Neither calculated nor measured, every value below is a machine-learned model's estimate of what the named method would find. Some random noise has been added.

Within the ML-estimated r2SCAN meta-GGA approximation, the segregation energy per dopant atom for C at an interstitial site at an interface site in the Bi (arsenic type)/SiGe (100) stack (remark: an idealized interface) takes the value -0.9 eV.
Entry for the interface between Ir (111) and HfO2 (110) (polar orthorhombic hafnia structure) containing an amount of F equivalent to 0.55 ML (remark: not checked against measurements): ML-estimated r2SCAN meta-GGA work of separation after relaxation = about 1.3 J m⁻².
For Cl on As's site next to Se on As's site in CuAu-I ordered InGaAs2 (P-4m2, an ordered alloy), the binding energy of the complex for neutral pair from neutral constituents (isolated defects minus complex) at the ML-estimated HSE06 hybrid DFT level of theory is about 0.2 eV.
Question: For TiSi2 (001) (C54 structure) coated with Sb (0001), with 3.6 O atoms per square nanometre at the boundary (remark: not checked against measurements), what is the impurity-modified work of separation in ML-estimated r2SCAN meta-GGA? Answer: 0.3 J m⁻².
The table lists the ML-estimated r2SCAN meta-GGA film-substrate work of separation (including relaxation, with the impurity remaining on the surface where it is more stable) for TiSi (001) (FeB structure) coated with K (110), with C at 1.43 monolayer coverage at the boundary (remark: not checked against measurements) as 0.8 J m⁻².
With ML-estimated HSE06 hybrid DFT, the pair binding energy (neutral defects, positive means attraction) for the tantalum-tin pair (Ta(Si)–Sn(Si)) in Si is 0.74 eV.
The ML-estimated r2SCAN meta-GGA number for the relaxed separation energy per unit area of the Pd (111)/OsO2 (110) (rutile structure) interface with an amount of H equivalent to 0.60 ML (remark: not checked against measurements) is 0.8 J m⁻².
[ML-estimated HSE06 hybrid DFT] The incremental binding energy (separate cluster and interstitial minus the combined complex, all neutral) for the defect in diamond cubic silicon made by adding an extra F atom between lattice sites to a single Mg2V defect is 2.4 eV.
